# Properties predicted by machine learning for materials that may not exist

[an ML model of a dielectric-dependent hybrid+SOC] Sr₀.₅Ca₀.₅ZrO₃/KTa₀.₅Nb₀.₅O₃ heterostructure, coherently strained to (001)-oriented LaScO₃ (remark: this method failed a lab check): conduction-band edge of the second layer above that of the first layer = -2.29 eV
[an ML model of a dielectric-dependent hybrid+SOC] Ba₀.₅Ca₀.₅Hf₀.₂₅Ti₀.₇₅O₃/LaScO₃ heterostructure, coherently strained to (001)-oriented La₀.₅Y₀.₅Ga₀.₅Sc₀.₅O₃ (remark: this method failed a lab check): conduction-band edge of the second layer above that of the first layer = 2.68 eV
[an ML model of a dielectric-dependent hybrid+SOC] NaSbO₃/Sr₀.₅Ca₀.₅SnO₃ heterostructure, coherently strained to (001)-oriented SrTiO₃ (remark: this method failed a lab check): conduction-band edge of the second layer above that of the first layer = 1.76 eV
[an ML model of a dielectric-dependent hybrid+SOC] β-(Al₀.₇₅Ga₀.₂₅)₂O₃/β-(Al₀.₇₅In₀.₂₅)₂O₃ heterostructure, coherently strained to (001)-oriented β-Al₀.₅Ga₁.₅O₃ (remark: this method failed a lab check): conduction-band edge of the second layer above that of the first layer = -0.53 eV
[an ML model of a dielectric-dependent hybrid+SOC] β-AlIn₀.₂₅Ga₀.₇₅O₃/β-Al₁.₅In₀.₂₅Ga₀.₂₅O₃ heterostructure, coherently strained to (001)-oriented β-Al₀.₅Ga₁.₅O₃ (remark: this method failed a lab check): conduction-band edge of the second layer above that of the first layer = 0.35 eV
[an ML model of a dielectric-dependent hybrid+SOC] β-Al₁.₂₅In₀.₂₅Ga₀.₅O₃/β-(Al₀.₂₅Ga₀.₇₅)₂O₃ heterostructure, coherently strained to (010)-oriented β-Al₀.₂₅In₀.₅Ga₁.₂₅O₃ (remark: this method failed a lab check): conduction-band edge of the second layer above that of the first layer = -0.29 eV
[an ML model of a dielectric-dependent hybrid+SOC] SrHfO₃/CaSnO₃ heterostructure, coherently strained to (001)-oriented GdScO₃ (remark: this method failed a lab check): conduction-band edge of the second layer above that of the first layer = -1.81 eV
[an ML model of a dielectric-dependent hybrid+SOC] β-Al₀.₂₅In₀.₂₅Ga₁.₅O₃/β-(Al₀.₇₅Ga₀.₂₅)₂O₃ heterostructure, coherently strained to (2̄01)-oriented β-Al₁.₂₅Ga₀.₇₅O₃ (remark: this method failed a lab check): conduction-band edge of the second layer above that of the first layer = 1.27 eV
[an ML model of a dielectric-dependent hybrid+SOC] β-Al1.5In0.5O3/β-Al0.25In0.25Ga1.5O3 on β-Al0.5Ga1.5O3(−201) (remark: this method failed a lab check): conduction-band edge of the second layer above that of the first layer = -0.87 eV
[an ML model of a dielectric-dependent hybrid+SOC] β-(Al₀.₇₅In₀.₂₅)₂O₃/β-Ga₂O₃ heterostructure, coherently strained to (010)-oriented β-AlGaO₃ (remark: this method failed a lab check): conduction-band edge of the second layer above that of the first layer = -0.78 eV
[an ML model of a dielectric-dependent hybrid+SOC] Ca0.5Pb0.5HfO3/NaSbO3 on Sr0.5Pb0.5HfO3(001) (remark: this method failed a lab check): conduction-band edge of the second layer above that of the first layer = -3.24 eV
[an ML model of a dielectric-dependent hybrid+SOC] SrHfO3/Ba0.5Pb0.5SnO3 on KTaO3(001) (remark: this method failed a lab check): conduction-band edge of the second layer above that of the first layer = -2.62 eV
[an ML model of a dielectric-dependent hybrid+SOC] KTa₀.₅Sb₀.₅O₃/SrTiO₃ heterostructure, coherently strained to (001)-oriented SrSnO₃ (remark: this method failed a lab check): conduction-band edge of the second layer above that of the first layer = -0.77 eV
[an ML model of a dielectric-dependent hybrid+SOC] CaSn₀.₂₅Ti₀.₇₅O₃/KTaO₃ heterostructure, coherently strained to (001)-oriented KTaO₃ (remark: this method failed a lab check): conduction-band edge of the second layer above that of the first layer = -0.25 eV
[an ML model of a dielectric-dependent hybrid+SOC] β-(Al₀.₇₅In₀.₂₅)₂O₃/β-Al₀.₇₅In₀.₅Ga₀.₇₅O₃ heterostructure, coherently strained to (010)-oriented β-Al₀.₅In₀.₂₅Ga₁.₂₅O₃ (remark: this method failed a lab check): conduction-band edge of the second layer above that of the first layer = -0.85 eV
[an ML model of a dielectric-dependent hybrid+SOC] β-AlIn₀.₂₅Ga₀.₇₅O₃/β-Al₀.₂₅In₀.₅Ga₁.₂₅O₃ heterostructure, coherently strained to (010)-oriented β-Al₁.₅Ga₀.₅O₃ (remark: this method failed a lab check): conduction-band edge of the second layer above that of the first layer = -1.01 eV
[an ML model of a dielectric-dependent hybrid+SOC] SrGeO₃/BiIn₀.₂₅Lu₀.₇₅O₃ heterostructure, coherently strained to (001)-oriented Ca₀.₅Pb₀.₅SnO₃ (remark: this method failed a lab check): conduction-band edge of the second layer above that of the first layer = 2.30 eV
[an ML model of a dielectric-dependent hybrid+SOC] Y₀.₅Bi₀.₅ScO₃/Ba₀.₅Sr₀.₅TiO₃ heterostructure, coherently strained to (001)-oriented SrTiO₃ (remark: this method failed a lab check): conduction-band edge of the second layer above that of the first layer = -1.66 eV
[an ML model of a dielectric-dependent hybrid+SOC] β-In0.25Ga1.75O3/β-Al0.75Ga1.25O3 on β-Al0.75Ga1.25O3(010) (remark: this method failed a lab check): conduction-band edge of the second layer above that of the first layer = 1.11 eV
[an ML model of a dielectric-dependent hybrid+SOC] NaTaO₃/PbHfO₃ heterostructure, coherently strained to (001)-oriented PbSnO₃ (remark: this method failed a lab check): conduction-band edge of the second layer above that of the first layer = 0.29 eV
[an ML model of a dielectric-dependent hybrid+SOC] β-Al₀.₇₅In₀.₂₅GaO₃/β-(Al₀.₂₅Ga₀.₇₅)₂O₃ heterostructure, coherently strained to (001)-oriented β-Al₂O₃ (remark: this method failed a lab check): conduction-band edge of the second layer above that of the first layer = 0.03 eV
[an ML model of a dielectric-dependent hybrid+SOC] La₀.₅Bi₀.₅ScO₃/LaLuO₃ heterostructure, coherently strained to (001)-oriented Sr₀.₅Pb₀.₅Zr₀.₇₅Ti₀.₂₅O₃ (remark: this method failed a lab check): conduction-band edge of the second layer above that of the first layer = 2.58 eV
[an ML model of a dielectric-dependent hybrid+SOC] SrSnO3/KTa0.5Nb0.5O3 on LSAT(001) (remark: this method failed a lab check): conduction-band edge of the second layer above that of the first layer = -1.00 eV
[an ML model of a dielectric-dependent hybrid+SOC] β-Al₀.₂₅In₀.₂₅Ga₁.₅O₃/β-(Al₀.₆₂₅Ga₀.₃₇₅)₂O₃ heterostructure, coherently strained to (010)-oriented β-Al₀.₂₅In₀.₂₅Ga₁.₅O₃ (remark: this method failed a lab check): conduction-band edge of the second layer above that of the first layer = 1.23 eV
[an ML model of a dielectric-dependent hybrid+SOC] LaLuO₃/CaHf₀.₅Ge₀.₅O₃ heterostructure, coherently strained to (001)-oriented SrHfO₃ (remark: this method failed a lab check): conduction-band edge of the second layer above that of the first layer = -1.20 eV
[an ML model of a dielectric-dependent hybrid+SOC] KTaO₃/K₀.₅Ag₀.₅Nb₀.₅Sb₀.₅O₃ heterostructure, coherently strained to (001)-oriented SrTiO₃ (remark: this method failed a lab check): conduction-band edge of the second layer above that of the first layer = 0.60 eV
[an ML model of a dielectric-dependent hybrid+SOC] β-Al0.25In0.25Ga1.5O3/β-Al0.5In0.5GaO3 on β-Al0.75Ga1.25O3(001) (remark: this method failed a lab check): conduction-band edge of the second layer above that of the first layer = -0.07 eV
[an ML model of a dielectric-dependent hybrid+SOC] β-(Al₀.₇₅In₀.₂₅)₂O₃/β-Al₁.₂₅In₀.₂₅Ga₀.₅O₃ heterostructure, coherently strained to (001)-oriented β-Al₀.₅In₀.₅GaO₃ (remark: this method failed a lab check): conduction-band edge of the second layer above that of the first layer = -0.20 eV
[an ML model of a dielectric-dependent hybrid+SOC] NaTaO₃/Ca₀.₅Pb₀.₅ZrO₃ heterostructure, coherently strained to (001)-oriented BiGaO₃ (remark: this method failed a lab check): conduction-band edge of the second layer above that of the first layer = 1.25 eV
[an ML model of a dielectric-dependent hybrid+SOC] PbSnO3/KTa0.25Sb0.75O3 on Ba0.5Ca0.5HfO3(001) (remark: this method failed a lab check): conduction-band edge of the second layer above that of the first layer = -1.30 eV
[an ML model of a dielectric-dependent hybrid+SOC] β-(In₀.₁₂₅Ga₀.₈₇₅)₂O₃/β-Al₁.₂₅In₀.₂₅Ga₀.₅O₃ heterostructure, coherently strained to (2̄01)-oriented β-Ga₂O₃ (remark: this method failed a lab check): conduction-band edge of the second layer above that of the first layer = 0.80 eV
[an ML model of a dielectric-dependent hybrid+SOC] BiGaO₃/NaSbO₃ heterostructure, coherently strained to (001)-oriented KTaO₃ (remark: this method failed a lab check): conduction-band edge of the second layer above that of the first layer = -1.69 eV